Estimated by a model fitted to DFT

Q: What does ML-estimated r²SCAN give for silicon-vacancy-assisted migration of silicon-site iodine in fluorite-type nickel disilicide?
A: The migration barrier is 1.93 eV.

Q: What does ML-estimated HSE06 give for a Hf$_\text{Zn}$-Li$_\text{i}$ pair in zincite (zinc monoxide)?
A: The association energy (Fermi energy at the conduction band edge, isolated defects minus complex) is -0.93 eV.

Task: estimate the surrogate HSE06 result for a Cd$_\text{Ga}$-Ta$_\text{Ga}$ pair in hexagonal gallium mononitride.
Answer: association energy (neutral defects, isolated defects minus complex) 3.2 eV

Task: estimate the ML-predicted HSE06 result for As on Ga's site next to Hf on Ga's site in β-Ga2O3 in C2/m.
Answer: association energy (As$_\text{Ga}^{2+}$ + Hf$_\text{Ga}^{+}$ ⇌ (As$_\text{Ga}$–Hf$_\text{Ga}$)$^{3+}$, isolated defects minus complex) -0.62 eV

Task: estimate the estimated HSE06 result for a C$_\text{Si}$-H$_\text{Si}$ pair in zinc-blende SiGe (chemically ordered alloy) (remark: shallow levels aren't counted).
Answer: trap level E$_t$ − E$_v$ (2−/3−) 0.91 eV

Q: What does estimated HSE06 give for a Fe$_\text{Si}$-Hf$_\text{Si}$ pair in β-trisilicon tetranitride in #176?
A: The association energy (neutral defects, isolated defects minus complex) is 0.32 eV.

Task: estimate the ML-predicted HSE06 result for a Ca$_\text{Al}$-Ca$_\text{Al}$ pair in theta-aluminum(III) oxide (remark: shallow levels aren't counted).
Answer: trap level E$_t$ − E$_v$ (0/−) 1.1 eV

Task: estimate the ML-HSE06 result for a Ga$_\text{O}$-Ta$_\text{Sn}$ pair in rutile tin(IV) oxide.
Answer: association energy (Ga$_\text{O}^{3+}$ + Ta$_\text{Sn}^{+}$ ⇌ (Ga$_\text{O}$–Ta$_\text{Sn}$)$^{4+}$, isolated defects minus complex) -0.83 eV

Q: What does surrogate HSE06 give for a S$_\text{F}$-Se$_\text{F}$ pair in α-calcium difluoride?
A: The association energy (S$_\text{F}^{-}$ + Se$_\text{F}^{-}$ ⇌ (S$_\text{F}$–Se$_\text{F}$)$^{2-}$, isolated defects minus complex) is 0.41 eV.

Task: estimate the surrogate HSE06 result for an Y$_\text{Zr}$-Li$_\text{i}$ pair in HfZrO$_4$ (hafnium zirconate) in #7 (chemically ordered alloy).
Answer: association energy (neutral defects, isolated defects minus complex) 4.91 eV

Task: estimate the ML-HSE06 result for a V$_\text{O}$-Hf$_\text{i}$ pair in o-hafnium(IV) oxide in #29.
Answer: association energy (Fermi energy at the conduction band edge, isolated defects minus complex) 1.31 eV

Task: estimate the surrogate HSE06 result for Ag on Si's site next to interstitial Na in ZrSiO4 in I41/amd.
Answer: association energy (Ag$_\text{Si}^{0}$ + Na$_\text{i}^{+}$ ⇌ (Ag$_\text{Si}$–Na$_\text{i}$)$^{+}$, isolated defects minus complex) 0.61 eV

Q: What does ML-estimated HSE06 give for a Be$_\text{Zr}$-H$_\text{i}$ pair in baddeleyite (zirconium(IV) oxide)?
A: The association energy (Be$_\text{Zr}^{+}$ + H$_\text{i}^{+}$ ⇌ (Be$_\text{Zr}$–H$_\text{i}$)$^{2+}$, isolated defects minus complex) is 0.62 eV.

Task: estimate the estimated HSE06 result for a Cd$_\text{Si}$-Zn$_\text{Si}$ pair in α-quartz silicon(IV) oxide.
Answer: association energy (Cd$_\text{Si}^{-}$ + Zn$_\text{Si}^{2-}$ ⇌ (Cd$_\text{Si}$–Zn$_\text{Si}$)$^{3-}$, isolated defects minus complex) -0.98 eV

Q: What does ML-predicted HSE06 give for a La$_\text{B}$-Sr$_\text{B}$ pair in h-boron nitride?
A: The association energy (La$_\text{B}^{+}$ + Sr$_\text{B}^{+}$ ⇌ (La$_\text{B}$–Sr$_\text{B}$)$^{2+}$, isolated defects minus complex) is 1.63 eV.

Q: What does ML-HSE06 give for a Ca$_\text{In}$-Ge$_\text{In}$ pair in c-diindium trioxide?
A: The association energy (neutral defects, isolated defects minus complex) is 2.54 eV.

Task: estimate the estimated HSE06 result for an Al$_\text{Ti}$-C$_\text{O}$ pair in anatase (titanium(IV) oxide) (remark: shallow levels aren't counted).
Answer: trap level E$_t$ − E$_v$ (+/0) 3.4 eV

Q: What does ML-predicted HSE06 give for Si migration by the interstitial mechanism in GaAs in F-43m (zinc-blende, charge +4)?
A: The migration barrier is 1.77 eV.

Q: What does ML-predicted HSE06 give for C on Al's site next to interstitial Li in wurtzite AlN in P63mc?
A: The association energy (C$_\text{Al}^{-}$ + Li$_\text{i}^{+}$ ⇌ (C$_\text{Al}$–Li$_\text{i}$)$^{0}$, isolated defects minus complex) is 2.04 eV.

Task: estimate the estimated HSE06 result for a Ga$_\text{O}$-Re$_\text{Si}$ pair in sinoite (disilicon dinitride oxide) (remark: shallow levels aren't counted).
Answer: trap level E$_t$ − E$_v$ (4+/2+) 0.41 eV

Task: estimate the estimated r²SCAN result for carbon-vacancy-assisted migration of carbon-site magnesium in 3C-carborundum (q=-4).
Answer: migration barrier 4.53 eV

Q: What does ML-r²SCAN give for silicon-vacancy-assisted migration of silicon-site oxygen in fluorite-type cobalt disilicide?
A: The migration barrier is 2.12 eV.

Task: estimate the ML-predicted HSE06 result for a N$_\text{S}$-Si$_\text{W}$ pair in 2H-tungsten(IV) sulfide in #194 (remark: shallow levels aren't counted).
Answer: trap level E$_t$ − E$_v$ (2−/3−) 1.35 eV

Q: What does ML-HSE06 give for a complex of a zinc substitutional and a vanadium interstitial defect in diamond cubic elemental silicon in #227?
A: The association energy (neutral defects, isolated defects minus complex) is 2.62 eV.

Task: estimate the estimated HSE06 result for Ga on Hf's site next to I on O's site in HfSiO4 in I41/amd.
Answer: association energy (Ga$_\text{Hf}^{2-}$ + I$_\text{O}^{-}$ ⇌ (Ga$_\text{Hf}$–I$_\text{O}$)$^{3-}$, isolated defects minus complex) 0.99 eV

Q: What does estimated HSE06 give for an O$_\text{Ge}$-S$_\text{O}$ pair in alpha-quartz germanium(IV) oxide in #152?
A: The association energy (O$_\text{Ge}^{+}$ + S$_\text{O}^{+}$ ⇌ (O$_\text{Ge}$–S$_\text{O}$)$^{2+}$, isolated defects minus complex) is 2.75 eV.

Task: estimate the ML-estimated r²SCAN result for copper-vacancy-assisted migration of copper-site sulfur in fcc copper.
Answer: migration barrier 0.75 eV

Q: What does surrogate HSE06 give for Zn on C's site next to a vacancy of C in C in Fd-3m?
A: The association energy (Zn$_\text{C}^{-}$ + V$_\text{C}^{-}$ ⇌ (Zn$_\text{C}$–V$_\text{C}$)$^{2-}$, isolated defects minus complex) is 6.96 eV.

Task: estimate the estimated HSE06 result for In on La's site next to interstitial Ni in hexagonal La2O3 in P-3m1 (remark: shallow levels aren't counted).
Answer: trap level E$_t$ − E$_v$ (2+/+) 2.26 eV

Q: What does surrogate HSE06 give for a Br$_\text{Se}$-Cd$_\text{Zn}$ pair in zinc-blende ZnSe?
A: The association energy (Fermi energy at the valence band edge, isolated defects minus complex) is 0.1 eV.

Task: estimate the surrogate HSE06 result for a Ca$_\text{Sc}$-C$_\text{i}$ pair in cubic scandium sesquioxide in #206.
Answer: association energy (Ca$_\text{Sc}^{-}$ + C$_\text{i}^{2+}$ ⇌ (Ca$_\text{Sc}$–C$_\text{i}$)$^{+}$, isolated defects minus complex) 0.92 eV

Task: estimate the ML-HSE06 result for Nb on Y's site next to Zn on Y's site in cubic Y2O3 in Ia-3.
Answer: association energy (Nb$_\text{Y}^{2+}$ + Zn$_\text{Y}^{0}$ ⇌ (Nb$_\text{Y}$–Zn$_\text{Y}$)$^{2+}$, isolated defects minus complex) 0.51 eV